amorphous Nb61Si32Fe7 oxide was studied in ML-DFT (r2SCAN) (remark: a learned potential made the glass), where its static dielectric constant equals 13.
(Al2O3)0.493(WO3)0.358(MgO)0.149 glass was studied in ML-DFT (r2SCAN) (remark: a learned potential made the glass), where its static dielectric constant equals 9.
Ta2As18Sb23Te57 glass was studied in ML-DFT (r2SCAN) (remark: a learned potential made the glass), where its static dielectric constant equals 38.
La26Bi7As16S51 glass was studied in ML-DFT (r2SCAN) (remark: a learned potential made the glass), where its static dielectric constant equals 22.
Within ML-DFT (r2SCAN), (WO3)0.8(PbO)0.2 glass (remark: a learned potential made the glass) is found to have a static dielectric constant of 13.
amorphous N75Sr16Nb9 oxynitride with 10% N was studied in ML-DFT (r2SCAN) (remark: a learned potential made the glass), where its static dielectric constant equals 9.
Within ML-DFT (r2SCAN), amorphous Si50P23Ge22B5 oxide (remark: a learned potential made the glass) is found to have a static dielectric constant of 4.5.
Within ML-DFT (r2SCAN), Fe47Ge10As17Sb26 glass (remark: a learned potential made the glass) is found to have a static dielectric constant of 22.
Within ML-DFT (r2SCAN), (Ta2O5)0.887(HfO2)0.113 glass (remark: a learned potential made the glass) is found to have a static dielectric constant of 19.
amorphous In95Ni5 oxide was studied in ML-DFT (r2SCAN) (remark: a learned potential made the glass), where its static dielectric constant equals 16.
amorphous Ge22Ga6Se72 was studied in ML-DFT (r2SCAN) (remark: a learned potential made the glass), where its static dielectric constant equals 8.
Within ML-DFT (r2SCAN), amorphous Pb39Fe38Al23 oxide (remark: a learned potential made the glass) is found to have a static dielectric constant of 16.
Ti0.31Si0.29Hf0.26Zr0.14O1.607N0.262 glass was studied in ML-DFT (r2SCAN) (remark: a learned potential made the glass), where its static dielectric constant equals 17.
Ta47In13Se40 glass was studied in ML-DFT (r2SCAN) (remark: a learned potential made the glass), where its static dielectric constant equals 20.
Within ML-DFT (r2SCAN), (GeO2)0.54(ZrO2)0.46 glass (remark: a learned potential made the glass) is found to have a static dielectric constant of 13.
(HfO2)0.766(SiO2)0.17(Lu2O3)0.064 glass was studied in ML-DFT (r2SCAN) (remark: a learned potential made the glass), where its static dielectric constant equals 15.